Task: estimate the ML-r2SCAN+rVV10 result for Sr6La7Sb7As3 (space group Pmmm).
Answer: √⟨v_F²⟩ 3.18 ×10⁵ m/s

Task: estimate the ML-r2SCAN meta-GGA result for Ti2Al19Cu19Ag3Ir (space group P42/mmc).
Answer: resistivity × MFP along the best axis 14.8 ×10⁻¹⁶ Ω m²

Q: What does ML-r2SCAN+rVV10 and r2SCAN give for ZrCdGa2As4 (space group I-4)?
A: The second-order elastic constant C12 is 55 GPa.

Q: What does ML-r2SCAN+rVV10 and r2SCAN give for AgAlGeTe4 (space group I-4)?
A: The highest e31,f under substrate clamping is 0.145 C/m2.

Task: estimate the ML-r2SCAN meta-GGA result for ScNi4Cu (space group F-43m).
Answer: Ranganathan–Ostoja-Starzewski anisotropy index 0.071

Task: estimate the ML-r2SCAN meta-GGA result for Ti5AsSe3 (space group P21).
Answer: DOS(EF) 0.589 per eV per atom

Q: What does ML-r2SCAN+U give for ZnMnV4O12 (space group P1)?
A: The splitting between the lowest CB and the next like-spin CB is 0.04 eV.

Q: What does ML-r2SCAN+rVV10 give for ScSbTe3 (space group R3m)?
A: The predicted volume deformation potential of the band gap aV is 3.24 eV.

Q: What does ML-r2SCAN+rVV10 give for RbKLi2O2 (space group Pmmn)?
A: The energy of the next conduction band above the lowest one is 1.30 eV.

Task: estimate the ML-r2SCAN+U result for K3NiO3 (space group P-1).
Answer: maximum atomic magnetic moment μ_max 1.92 Bohr magnetons

Task: estimate the ML-r2SCAN+rVV10 result for Y6P2TeSe3 (space group C2/m).
Answer: L* value 47.6

Q: What does ML-r2SCAN meta-GGA give for TiZn2SbMo2 (space group Cm)?
A: The electrical resistivity times electron MFP is 24.3 ×10⁻¹⁶ Ω m².

Q: What does ML-r2SCAN+rVV10 give for Sn3ZnTe4 (space group P-43m) (at 300 K)?
A: The Λ_median of heat-carrying phonons is 10.4 nm.

Task: estimate the ML-HSE06 hybrid DFT result for Al3BC3 (space group Pnma).
Answer: optical anisotropy Δn 0.356

Task: estimate the ML-r2SCAN + spin-orbit coupling result for ScPoBr (space group Pmmn).
Answer: CB spin-splitting coefficient α 0.0000 eV Å

Q: What does ML-r2SCAN meta-GGA give for RuCoSn4 (space group I4/mcm)?
A: The interband imaginary permittivity ε″ at 1.25 eV is 24.5.

Q: What does ML-GW (G₀W₀@r2SCAN) give for Mg2CaZnO4 (space group I-42m)?
A: The predicted SOC-corrected minimum direct gap is 5.35 eV.

Task: estimate the ML-r2SCAN+rVV10 result for amorphous Ni81N13Co6 (2.327 g/cc) (remark: a learned potential made the glass; the potential biases the coordination).
Answer: mean number of nearest neighbours 9.0

Q: What does ML-r2SCAN meta-GGA give for Mg3Sb2O8 (space group C2/m)?
A: The rate of change of the band gap with pressure is 36 meV/GPa.

Task: estimate the ML-r2SCAN with HSE06's shift result for amorphous In2O3-Al2O3-SiO2-GeO2 (24.3 mol% In2O3, 23.5 mol% GeO2 and 22.8 mol% Al2O3, balance SiO2) (remark: a learned potential made the glass; this method failed a lab check).
Answer: real part of the refractive index at 633 nm 1.776

Q: What does ML-HSE06, of the electrons alone, at long wavelengths give for Rb6Ti2O7 (space group P21/c)?
A: The optical anisotropy Δn is 0.022.

Q: What does ML-DD-r2SCANH with spin-orbit coupling give for Ba2Sr8NdSbO15 (space group C2/m) (remark: 4f levels left out)?
A: The DD-r2SCANH minimum direct gap minus fundamental gap is 0.028 eV.

Q: What does ML-r2SCAN+rVV10 give for Se5S (space group P2/c)?
A: The predicted direct gap Eg^dir is 1.30 eV.

Q: What does ML-r2SCAN meta-GGA give for MgRu (space group C2)?
A: The interband imaginary permittivity ε″ at 2 eV is 28.5.